Estimates for ideal, clean interfaces

surrogate r2SCAN+rVV10 run on TaO2(100)/MgS(100) (remark: this method failed a lab check: work of separation) finished: work of separation (WoS) = 0.47 J/m2
surrogate r2SCAN+rVV10 run on TaRu(110)/RbLaO2(10-14) (remark: this method failed a lab check: work of separation) finished: work of separation (WoS) = 1.36 J/m2
surrogate r2SCAN+rVV10 run on tetragonal YSi2(103)/Ho2O2Se(0001) (remark: this method failed a lab check: work of separation) finished: work of separation (WoS) = 1.12 J/m2
surrogate r2SCAN+rVV10 run on TbMg(100)/Hf3Ge(100) finished: work of separation (WoS) = 2.96 J/m2
surrogate r2SCAN+rVV10 run on Pm-3m TmMg(100) on I4/mcm Ta2B(001) finished: work of separation (WoS) = 3.51 J/m2
surrogate r2SCAN+rVV10 run on ScPt3(110)/Cu3NbSe4(110) (remark: this method failed a lab check: work of separation) finished: work of separation (WoS) = 2.21 J/m2
surrogate r2SCAN+rVV10 run on PtGe(001)/HoHg(110) finished: work of separation (WoS) = 2.49 J/m2
surrogate r2SCAN+rVV10 run on NiSi(001)/HfSi(001) finished: work of separation (WoS) = 2.75 J/m2
surrogate r2SCAN+rVV10 run on LiPd(0001)/ZnTe(111)A (remark: this method failed a lab check: work of separation) finished: work of separation (WoS) = 1.08 J/m2
surrogate r2SCAN+rVV10 run on I41md TaP(001) on Fm-3m Fe3Si(100) finished: work of separation (WoS) = 4.94 J/m2
surrogate r2SCAN+rVV10 run on TiAl3(112)/ScB12(110) finished: work of separation (WoS) = 3.78 J/m2
surrogate r2SCAN+rVV10 run on WO2(111)–Ag(111) interface (remark: this method has passed no lab check, and failed one on pairs that react) finished: interfacial cleavage energy = 1.21 J/m2